Output of a DFT surrogate for materials that may not exist (not calculations)

We ran ML-r²SCAN+U on Mg10CuSiNiO14 (No. 2) and found that its Debye characteristic temperature is 836 K. We ran ML-r2SCAN on AlHg6Au (No. 123) and found that its Debye characteristic temperature is 102 K. We ran ML-r2SCAN on SrYNiSe3 (No. 63) and found that its Debye characteristic temperature is 238 K. When Au2PdCuZn4 (Amm2) is calculated with ML-r2SCAN, the Debye characteristic temperature is 221 K. When SnAg4 (C2/m) is calculated with ML-r2SCAN, the Debye characteristic temperature is 190 K. We ran ML-r2SCAN on RuIr5Ga4 (No. 123) and found that its Debye characteristic temperature is 343 K. We ran ML-r2SCAN on Y3AlC3 (No. 63) and found that its Debye characteristic temperature is 485 K. When Y2Ir3InSi4 (No. 115) is calculated with ML-r2SCAN, the Debye characteristic temperature is 289 K. When ZrSc3AlFe (No. 51) is calculated with ML-r2SCAN, the Debye characteristic temperature is 377 K. When BaBe2Sn2O7 (Pmn21) is calculated with ML-r2SCAN, the Debye characteristic temperature is 530 K. When ZrVLaCr (No. 216) is calculated with ML-r2SCAN, the Debye characteristic temperature is 246 K. We ran ML-r2SCAN on CaIr2Ga3 (No. 63) and found that its Debye characteristic temperature is 276 K.